Predictions of a model fitted to DFT for materials that may not exist.

crystal & theory & interface energy [J m⁻²] \\
\hline
Au/GaP (110) stack & ML-r2SCAN meta-GGA & 0.74 \\
VIr$_3$/H-terminated diamond (001) stack & ML-r2SCAN meta-GGA & 3.01 \\
Tb/4H-SiC (0001) stack & ML-r2SCAN meta-GGA & 0.70 \\
TiNi$_3$/AlGaN$_2$ (10-10) stack & ML-r2SCAN meta-GGA & 1.54 \\